Estimates, from a fitted model

For each compound: ML-estimated high-frequency dielectric constant; ML-estimated formation enthalpy [eV/atom]; ML-estimated band gap [eV]; ML-estimated Debye characteristic temperature [kelvin]; ML-estimated average atomic volume [Å³]
K0.6LuTl0.4S2: 5.5 -1.90 2.74 235 24.9
KHfF5: 2.09 -3.83 9.34 267 14.52
FePbF6: 2.84 -2.37 3.00 235 14.67
SiTeAg6O8: 4.87 -0.98 1.58 255 13.91
Cs3Ni2F7: 2.16 -2.62 4.73 228 18.63
Ca5Ge2CO11: 2.91 -2.82 5.59 435 13.42
HoTiO3: 4.32 -3.59 1.30 459 11.53
Se0.73Te0.27: 12.2 -0.01 1.34 159 28.0